Estimates from a network trained on simulations for materials that may not exist (not calculations).

Task: estimate the ML-r2SCAN+U result for CuNp<sub>2</sub>O<sub>6</sub> [#136].
Answer: maximum on-site magnetic moment 1.67 Bohr magnetons

Q: What does ML-r2SCAN+rVV10 shifted to the HSE06 gap give for C<sub>7</sub>H<sub>3</sub>N<sub>2</sub>LiS<sub>6</sub> [#152]?
A: The direct-transition absorption coefficient α(589 nm) is 0.0 per μm.

Q: What does ML-r2SCAN shifted to the HSE06 gap give for Sr<sub>2</sub>Tl<sub>6</sub>H<sub>8</sub>Pd<sub>7</sub>O<sub>29</sub> [#5]?
A: The predicted absorption onset energy minus bandgap is 0.427 eV.

Q: What does ML-r²SCAN give for Sr<sub>2</sub>NiTe<sub>2</sub>Br<sub>2</sub> [#44] (300 K)?
A: The phonon thermal diffusivity is 0.74 mm²/s.

Q: What does ML-r²SCAN give for SrCa3Hf4O12 [Pm]?
A: The predicted E<sub>g</sub>^dir is 4.98 eV.

Task: estimate the ML-r2SCAN shifted to the HSE06 gap result for GeTiO<sub>4</sub> [#18].
Answer: predicted absorption onset energy minus bandgap 0.344 eV

Q: What does ML-r²SCAN give for V<sub>2</sub>Rh [#62]?
A: The stiffness coefficient c<sub>44</sub> is 92.5 GPa.

Task: estimate the ML-optB86b-vdW result for Ir<sub>3</sub>Ni<sub>2</sub>Ga [#74].
Answer: mass density 16.4 g/cc

Q: What does ML-r2SCAN+rVV10 give for IrTiTe2 [Amm2]?
A: The position of the reflectivity dip is 538 nm.

Task: estimate the ML-r2SCAN + SOC result for HgZn3Se3S [R3m].
Answer: valence-band spin-splitting energy 0.06 meV

Q: What does ML-r²SCAN give for a neutral O vacancy defect (VO) in Tl<sub>2</sub>GeO<sub>5</sub> [#36]?
A: The change in net magnetic moment per vacancy is 0.001 Bohr magnetons.

Q: What does ML-r²SCAN give for RbTaSb<sub>2</sub> [#15]?
A: The R at λ = 550 nm is 33.3 %.